ML-r2SCAN with HSE06's shift gives amorphous Ge35In11Se54 (remark: a learned potential made the glass; this method failed a lab check) a predicted optical band gap (Tauc) of 0.93 eV.

ML-r2SCAN with HSE06's shift predicts that amorphous Te76Ta24 oxide (remark: a learned potential made the glass; this method failed a lab check) has a predicted optical band gap (Tauc) of 3.67 eV.

ML-r2SCAN with HSE06's shift gives non-crystalline Sr–Na–P–Ge–O (29.6 at.% Sr, 7.9 at.% Na, 5.5 at.% P, 3.2 at.% Ge and 53.8 at.% O) (remark: a learned potential made the glass; this method failed a lab check) a predicted optical band gap (Tauc) of 4.28 eV.

ML-r2SCAN with HSE06's shift gives non-crystalline InBSe (atomic ratio In:B:Se = 7:87:6) (remark: a learned potential made the glass; this method failed a lab check) a predicted optical band gap (Tauc) of 2.65 eV.

ML-r2SCAN with HSE06's shift predicts that amorphous Ti53Ba20Zr15Ni12 oxide (remark: a learned potential made the glass; this method failed a lab check) has a predicted optical band gap (Tauc) of 4.29 eV.

ML-r2SCAN with HSE06's shift gives non-crystalline Hf–Ti–Y–O (23.1 at.% Hf, 6.8 at.% Ti, 4.1 at.% Y and 66 at.% O) (remark: a learned potential made the glass; this method failed a lab check) a predicted optical band gap (Tauc) of 4.37 eV.

ML-r2SCAN with HSE06's shift gives amorphous La52Al35Ge13 oxide (remark: a learned potential made the glass; this method failed a lab check) a predicted optical band gap (Tauc) of 5.51 eV.

ML-r2SCAN with HSE06's shift gives non-crystalline CaGaTeSe (atomic ratio Ca:Ga:Te:Se = 31:6:6:57) (remark: a learned potential made the glass; this method failed a lab check) a predicted optical band gap (Tauc) of 2.02 eV.

ML-r2SCAN with HSE06's shift predicts that non-crystalline GaTeS (atomic ratio Ga:Te:S = 7:27:66) (remark: a learned potential made the glass; this method failed a lab check) has a predicted optical band gap (Tauc) of 0.99 eV.

ML-r2SCAN with HSE06's shift gives non-crystalline Ti–Ta–Te–O (14.2 at.% Ti, 10.4 at.% Ta, 7 at.% Te and 68.4 at.% O) (remark: a learned potential made the glass; this method failed a lab check) a predicted optical band gap (Tauc) of 3.95 eV.

ML-r2SCAN with HSE06's shift predicts that non-crystalline Zr–Si–Al–O (23.1 at.% Zr, 7.1 at.% Si, 3.7 at.% Al and 66 at.% O) (remark: a learned potential made the glass; this method failed a lab check) has a predicted optical band gap (Tauc) of 5.31 eV.

ML-r2SCAN with HSE06's shift gives non-crystalline GeSiTeSe (atomic ratio Ge:Si:Te:Se = 21:22:26:31) (remark: a learned potential made the glass; this method failed a lab check) a predicted optical band gap (Tauc) of 1.15 eV.

ML-r2SCAN with HSE06's shift gives non-crystalline La–Hf–Ti–O (21.4 at.% La, 14 at.% Hf, 1.5 at.% Ti and 63.1 at.% O) (remark: a learned potential made the glass; this method failed a lab check) a predicted optical band gap (Tauc) of 4.99 eV.

ML-r2SCAN with HSE06's shift gives non-crystalline Si–Zr–O–N (30.1 at.% Si, 5.7 at.% Zr, 49.4 at.% O and 14.8 at.% N) (remark: a learned potential made the glass; this method failed a lab check) a predicted optical band gap (Tauc) of 4.39 eV.

ML-r2SCAN with HSE06's shift predicts that non-crystalline Al–Si–Hf–O (16.6 at.% Al, 15.5 at.% Si, 4 at.% Hf and 63.9 at.% O) (remark: a learned potential made the glass; this method failed a lab check) has a predicted optical band gap (Tauc) of 6.23 eV.

ML-r2SCAN with HSE06's shift gives non-crystalline Si–Sc–O–N (34.1 at.% Si, 3.8 at.% Sc, 38.5 at.% O and 23.6 at.% N) (remark: a learned potential made the glass; this method failed a lab check) a predicted optical band gap (Tauc) of 4.78 eV.

ML-r2SCAN with HSE06's shift gives non-crystalline Ti–Ge–O (24 at.% Ti, 9.3 at.% Ge and 66.7 at.% O) (remark: a learned potential made the glass; this method failed a lab check) a predicted optical band gap (Tauc) of 4.19 eV.

ML-r2SCAN with HSE06's shift gives non-crystalline InSbTe (atomic ratio In:Sb:Te = 32:16:52) (remark: a learned potential made the glass; this method failed a lab check) a predicted optical band gap (Tauc) of 0.66 eV.

ML-r2SCAN with HSE06's shift gives amorphous Mg45Si42Ta13 oxynitride with 50% N (remark: a learned potential made the glass; this method failed a lab check) a predicted optical band gap (Tauc) of 4.10 eV.

ML-r2SCAN with HSE06's shift gives non-crystalline Hf–Ta–P–O (17.4 at.% Hf, 9 at.% Ta, 4.7 at.% P and 68.9 at.% O) (remark: a learned potential made the glass; this method failed a lab check) a predicted optical band gap (Tauc) of 5.03 eV.

ML-r2SCAN with HSE06's shift gives non-crystalline Te–Sc–Zn–O (24.9 at.% Te, 6.1 at.% Sc, 5 at.% Zn and 64 at.% O) (remark: a learned potential made the glass; this method failed a lab check) a predicted optical band gap (Tauc) of 3.72 eV.

ML-r2SCAN with HSE06's shift predicts that non-crystalline Si–P–Y–O (20.4 at.% Si, 7.6 at.% P, 4.9 at.% Y and 67.1 at.% O) (remark: a learned potential made the glass; this method failed a lab check) has a predicted optical band gap (Tauc) of 6.96 eV.

ML-r2SCAN with HSE06's shift gives non-crystalline Ge–Zr–Hf–Bi–O (22.9 at.% Ge, 6.7 at.% Zr, 2.4 at.% Hf, 1.7 at.% Bi and 66.4 at.% O) (remark: a learned potential made the glass; this method failed a lab check) a predicted optical band gap (Tauc) of 4.94 eV.

ML-r2SCAN with HSE06's shift gives amorphous Sr49K33B18 oxide (remark: a learned potential made the glass; this method failed a lab check) a predicted optical band gap (Tauc) of 3.84 eV.